{"compound": "Li4Sc3InTe6S2", "space_group": "P21/c", "method": "ML-r²SCAN+rVV10", "rigidity modulus [GPa]": 20.4}
{"compound": "SrLa6OsI12", "space_group": "R-3", "method": "ML-r²SCAN+rVV10", "rigidity modulus [GPa]": 10.1}
{"compound": "La2Ni4InGe3", "space_group": "P-4m2", "method": "ML-DFT-r2SCAN", "rigidity modulus [GPa]": 44.6}
{"compound": "Ca6ThSn5Hg2", "space_group": "I4/mmm", "method": "ML-DFT-r2SCAN", "rigidity modulus [GPa]": 28.0}
{"compound": "VIr2Ga8", "space_group": "Immm", "method": "ML-DFT-r2SCAN", "rigidity modulus [GPa]": 67}
{"compound": "Ni5RuCu4", "space_group": "P4/mmm", "method": "ML-DFT-r2SCAN", "rigidity modulus [GPa]": 80}
{"compound": "Cs6OF4", "space_group": "R-3c", "method": "ML-r²SCAN+rVV10", "rigidity modulus [GPa]": 9.5}
{"compound": "Ag2ZnSiSe4", "space_group": "I-4", "method": "ML-DFT-r2SCAN", "rigidity modulus [GPa]": 15.9}